Machine-learning estimates, not calculations

formula; functional; work of separation [J/m²]
P63/mmc NiAs(10-10) on Immm Nb3B4(101); estimated r2SCAN+rVV10; 2.83
Fm-3m NaI(110) on Fm-3m BaSe(100); estimated r2SCAN+rVV10; 0.33